Rough figures, taken from calculations and perturbed at random

Calculations on Na at a site normally held by Cu with the O monovacancy as its nearest neighbour in Cu2O (Pn-3m) with approximate HSE06 yield a binding energy (positive if they attract) (between neutral defects) of 0.25 eV.
Calculations on an extra F atom between lattice sites immediately neighbouring the N_O substitutional defect in monoclinic HfO2 (P21/c) with approximate HSE06 (remark: N_O–F_i can rearrange into a lower defect; F_i can rearrange into a lower defect) yield a complex binding energy for total charge -2 of -0.01 eV.
With approximate r2SCAN, we obtain for substitutional Sn on the Al sublattice diffusing with a Al vacancy carrying total charge -2 in AlAs (zinc-blende) a diffusion barrier (in all three dimensions) of 1.75 eV.
With approximate r2SCAN, we obtain for vacancy-mediated P_As (V_As partner) in the +1 charge state in BAs (zinc-blende) (remark: r2SCAN's barrier changed by +0.53 eV from the smaller supercell to the larger, so it may not be converged in the cell's size; The final single points moved r2SCAN's barrier by -0.16 eV, so it depends on the k-points, or on which electronic state a run finds; In r2SCAN the search met a form with two or more host atoms on other elements' sites, 4.3 eV under the path's top; In r2SCAN a state with 2 unpaired electrons is lower at the lowest form or the saddle, and no path was calculated in it) an activation energy for migration (in all three dimensions) of 5.81 eV.
With approximate HSE06, we obtain for the N_O-Sn_In complex in bixbyite In2O3 (Ia-3) a E_B (neutral) of 1.47 eV.
With approximate HSE06, we obtain for Al on the Si sublattice and C at a site normally held by N side by side in β-Si3N4 a pair binding energy (Al_Si(-1) + C_N(0) → Al_Si–C_N(-1)) of -0.06 eV.
With approximate HSE06, we obtain for As occupying one Si site and Hf occupying one Si site side by side in low quartz (SiO2) (remark: As_Si–Hf_Si(-1) has rearranged away from the named sites; the host may rearrange around As_Si–Hf_Si(-1)) an association energy for As_Si(-1) + Hf_Si(0) → As_Si–Hf_Si(-1) of 1.11 eV.
Calculations on a Be_B substitution paired with a vacancy on the nitrogen site in bulk hexagonal BN with approximate HSE06 yield a thermodynamic +2/0 level above the valence band of 0.11 eV.
Calculations on Hf on Al's site in θ-Al2O3 (C2/m) with approximate HSE06 yield a CBM-referenced depth of ε(+1/0) of 0.53 eV.
Calculations on W occupying one Hf site paired with substitutional Al on the Hf site at nearest-neighbour distance in HfZrO4 (Pc) (an ordered alloy) with approximate HSE06 (remark: some electrons of Al_Hf–W_Hf(-5) may be the host's own; Al_Hf–W_Hf(-5) may not be converged; some electrons of W_Hf(-4) may be the host's own) yield a pair binding energy (Al_Hf(-1) + W_Hf(-4) → Al_Hf–W_Hf(-5)) of -0.47 eV.
Calculations on a complex of substitutional Re on the W sublattice and a missing W atom in bulk 2H-WSe2 with approximate HSE06 (remark: the donor level of Re_W is probably too deep) yield a defect-pair binding energy for Re_W(0) + v_W(-2) → Re_W–v_W(-2) of 0.71 eV.
With approximate r2SCAN, we obtain for H_int in fcc Ni a migration barrier (in all three dimensions) of 0.54 eV.
Calculations on Mn in place of one Ga atom paired with a Ga_i interstitial in wurtzite GaN with approximate HSE06 (remark: Mn_Ga–Ga_i(+1) has rearranged away from the named sites; Mn_Ga–Ga_i(0) has rearranged away from the named sites; at or just beyond a band edge in HSE06) yield a +1/0 level relative to the VBM of 3.45 eV.
With approximate HSE06, we obtain for the As vacancy in zinc-blende GaAs (remark: v_As can rearrange into a lower defect) a transition level below conduction band (+3/+1) of 1.16 eV.
Calculations on Hf on the In sublattice next to substitutional Sn on the In site in InGaZnO4 (P2/m) (an ordered alloy) with approximate HSE06 yield a binding energy at E_F = mid-gap of -0.19 eV.
With approximate HSE06, we obtain for an interstitial H atom immediately neighbouring the Cl-on-S substitution in bulk 2H-WS2 a position of the 0/-1 level above the VBM of 1.08 eV.